Estimates, from a fitted model

# ML-estimated thermal conductivity κ [W/(m K)]; ML-estimated Debye temperature Θ_D [K]
InSnS3 1.12, 220
Bi0.16Sb1.84SO6 1.59, 260
Ta0.6V0.4N1.02 25.7, 570
Hf0.9Sc0.1C0.82 29.5, 530
FeAg3Se3 0.472, 160
Nb2ZnSe6 2.16, 210
Cr0.0192Tm0.9408Te 7.2, 170
VPdSb 3.37, 230
As4Pd3O3 11.0, 260
HfNiPb 5.8, 290
Ca1.004Mg0.982Fe0.011Mn0.0027Ba0.0003C2O6 5.6, 580
SiAg4Se4 0.237, 150
Sm3Al2Ga3O12 5.1, 550
Rb1.4K0.6WCl6 1.03, 150
YTePd4 16.7, 230
ErFeSb 3.71, 260
La0.75Ce2.25Se4 0.82, 230
R-3 CrSnSe3 1.72, 210
Sr3AsP2 1.72, 280
PrBiSe2O 1.40, 200
Zr0.93Se1.9S0.1 4.83, 220
Ho2SbPO8 5.5, 440
Hg3AsI3 0.293, 96
P4/mmm RbEu(FeP)4 3.76, 340
YNiP 15.2, 390
Li2GaP 6.9, 460
LaScSe3 1.29, 260
Pnma K5GeP3 1.22, 230
Pnma RuSn3 6.0, 250
LuGaN2 11.9, 420
KSe 1.10, 190
Nd2Ge2O7 2.21, 430